Values estimated by a neural network (not simulated directly)

When MnFeAu (I4mm, No. 107) is calculated with ML-r²SCAN, the plasma frequency is 5.97 eV. When Bi<sub>5</sub>PdGe<sub>4</sub> (P4/mmm, No. 123) is calculated with ML-r²SCAN, the plasma frequency is 6.60 eV.